Rough figures, taken from calculations and perturbed at random

formula & space group & system & functional & remark & result \\
\hline
wurtzite GaN & - & substitutional B on the Ga site and Zn at a site normally held by Ga on neighbouring sites & approximate HSE06 & - & ε(0/-1) referenced to the valence band edge 1.02 eV \\
monoclinic HfO2 & - & Ca_Hf-Ta_Hf complex & approximate HSE06 & - & (-1/-2) level measured from the valence band maximum 5.24 eV \\
HfZrO4 & Pc & nearest-neighbor pair of yttrium replacing a zirconium atom and a tantalum atom occupying a hafnium site, an ordered alloy & approximate HSE06 & some electrons of Ta_Hf–Y_Zr(-3) may be the host's own & (-1/-3) level measured from the valence band maximum 5.05 eV \\
diamond & - & O on C's site next to Sn on C's site & approximate HSE06 & - & ε(+1/0) referenced to the valence band edge 1.5 eV \\